Approximate values: calculated results with some random noise added.

If you need the binding energy (positive if they attract) (Ti_Zr(-1) + v_O(0) → Ti_Zr–v_O(-1)) for Ti on Zr's site next to a vacancy of O in monoclinic ZrO2 (P21/c), approximate PBE0 gives about 0.41 eV.
If approximate DFT (r2SCAN) is used for a zinc monovacancy neighboring zinc-site silicon in zincite (ZnO), the resulting binding energy (positive if they attract) (Si_Zn(+2) + v_Zn(-2) → Si_Zn–v_Zn(0)) is about 1.52 eV.
Note on F on O's site next to a vacancy of Ge in rutile GeO2 (P42/mnm) (remark: F_O–v_Ge can rearrange into a lower defect; v_Ge can rearrange into a lower defect): binding energy (positive if they attract) (F_O(+1) + v_Ge(-3) → F_O–v_Ge(-2)) with approximate hybrid DFT (HSE06) is 2.18 eV.
The short answer is that the approximate DFT (r2SCAN) binding energy (positive if they attract) (N_Si(0) + S_Si(0) → N_Si–S_Si(0)) for substitutional sulfur neighboring substitutional nitrogen in c-Si is about 2.39 eV.
Note on hydrogen at an interstitial site neighboring gallium-site zinc in monoclinic Ga2O3: binding energy (positive if they attract) (Fermi level at mid-gap) with approximate hybrid DFT (HSE06) is about 0.37 eV.
For Ti on Si's site next to interstitial C in 4H-SiC (P63mc), the binding energy (positive if they attract) (Ti_Si(0) + C_i(0) → Ti_Si–C_i(0)) at the approximate hybrid DFT (HSE06) level of theory is about 1.00 eV.
For a system consisting of an oxygen divacancy in hexagonal GeO2 (remark: v_O–v_O(+2) may not be converged), the approximate PBE0 binding energy (positive if they attract) (v_O(0) + v_O(+2) → v_O–v_O(+2)) is about 0.79 eV.
Property: binding energy (positive if they attract) (v_Mo(-1) + v_S(-1) → v_Mo–v_S(-2)); system: a sulfur–molybdenum divacancy in molybdenite (MoS2) (No. 194); approximate hybrid DFT (HSE06) value: 1.69 eV.
[approximate PBE0] The binding energy (positive if they attract) (B_Si(-1) + H_i(+1) → B_Si–H_i(0)) for B on Si's site next to interstitial H in alpha-quartz SiO2 (P3221) is about 2.52 eV.
